Pa6BaO16 in P31 by ML-DFT (r2SCAN) -> predicted band gap 2.97 eV
Y3Ni6Al2 in Im-3m by ML-DFT (r2SCAN) -> predicted band gap 0.00 eV
InSbO4 in P21/c by ML-r2SCANh -> predicted band gap 2.62 eV
BiPt6Pd5 in Immm by ML-DFT (r2SCAN) -> predicted band gap 0.00 eV
Pb12Ru6SrBaO12 in R3c by ML-DFT (r2SCAN) -> predicted band gap 0.20 eV
Co2CuTe4 in Fd-3m by ML-DFT (r2SCAN) -> predicted band gap 0.00 eV
Ag5Cd2GaMg2 in P4/mbm by ML-DFT (r2SCAN) -> predicted band gap 0.00 eV
ZnIn16As15 in I-43m by ML-r2SCAN+rVV10 -> predicted band gap 0.00 eV
C3H9Ge3NO14P3 in Cc by ML-r2SCAN+rVV10 -> predicted band gap 4.11 eV
Y8P3NS4 in R-3m by ML-DFT (r2SCAN) -> predicted band gap 0.00 eV
ScYGe2O7 in C2 by ML-DFT (r2SCAN) -> predicted band gap 4.77 eV
AgFrGeF6 in P312 by ML-DFT (r2SCAN) -> predicted band gap 3.34 eV